These calculated values have been blurred a little, so none is exact

Within approximate HSE06, W in interstitial configuration [+2] in GaAs (zinc-blende, unpaired electrons: 2) (remark: The search reached its limit of time before it had tried every likely hop, so a lower path is likelier than usual; If the spin changes on the way, to 4 unpaired electrons, the barrier in r2SCAN could be as low as 1.17 eV; If the spin changes on the way, to 4 unpaired electrons, the barrier in HSE06 could be as low as 1.24 eV) is found to have a rate-limiting migration barrier (in all three dimensions) of 1.83 eV.
Within approximate HSE06, the Sn_Ga substitutional defect immediately neighbouring Ca on the Ga sublattice in β-Ga2O3 in C2/m is found to have a binding energy (positive if they attract) (between neutral defects) of 3.87 eV.
A C atom occupying an Al site paired with a Ca_Al substitution in corundum (Al2O3) was studied in approximate HSE06 (remark: the host may rearrange around C_Al–Ca_Al(+2)), where its +2/+1 charge-state transition energy above the VBM equals 1.04 eV.
A nearest-neighbor pair of an arsenic atom occupying a boron site and arsenic at a boron site in zinc-blende BAs was studied in approximate HSE06, where its neutral complex dissociation energy equals 1.25 eV.